ML estimates (not first-principles results).

With ML-RPBE, we obtain for the (100) facet of Zr3Ta8C7 (C2/m) a DFT (RPBE) adsorption energy for N* of -2.89 eV.
Calculations on SrSnO3F2 (Pmn21) with ML-DFT-HSE06 yield a high-frequency dielectric constant of 2.56.
With an ML model of the study of a defect (r2SCAN, against HSE06's band edges), we obtain for a copper interstitial (Cu_{i}) in SrLaAgS3 (C2/m) (remark: further charges may be stable) a defect formation energy at mid-gap under the most favorable growth conditions of 0.92 eV.
Calculations on melt-quenched amorphous Al0.57P0.3Na0.13O1.67 with ML-r2SCAN with HSE06's shift (remark: a learned potential made the glass; this method failed a lab check) yield a predicted E_g (Tauc) of 6.48 eV.
Calculations on crystalline PdRu/a-SiO2 with ML-DFT-r2SCAN (remark: a learned potential made the glass; this method failed a lab check) yield a metal gate effective work function of 4.79 eV.
Calculations on the (0001) facet of CdAs2O6 (P-31m) with ML-r2SCAN+rVV10 yield a surface formation energy of 1.15 J/m2.
With ML-HSE06, on the structure from r2SCAN+U+rVV10, we obtain for Sn4BHO12 (C2/c) a high-frequency dielectric constant of 3.60.
With ML-DFT-r2SCAN, we obtain for BaCoRhAs2 (I-4m2) a compression modulus of 73 GPa.